# Output of a DFT surrogate

Task: estimate the ML-r2SCAN result for the (010) surface of Sc5WNi6 (space group Cmmm).
Answer: E_vac − E_F 3.61 eV

Task: estimate the ML-r2SCAN with HSE06 band edges result for a substitutional tungsten impurity at the arsenic site (W(As)) in RhSbAs (space group P21/c) (in the growth that favours it most) (remark: further charges may be stable).
Answer: energy of defect formation with the Fermi level at the gap centre 3.22 eV

Q: What does ML-r2SCAN give for Sr2PbHfO6 (space group R-3)?
A: The G-modulus is 69 GPa.

Task: estimate the ML-r2SCAN+rVV10 result for amorphous 49.2In2O3–38.7HfO2–12.1Al2O3 (mol%) (remark: a learned potential made the glass).
Answer: Young's modulus (Y) 119 GPa